Compound & Symmetry & System & Functional & Remark & (+/0) donor level below the conduction band [eV] \\
\hline
Ba1 Cu1 Se3 Y1 & Cmcm & $\mathrm{Cd_{Cu}}$ & ML-r2SCAN+rVV10 with HSE06 band edges & further charges may be stable & 0.0 \\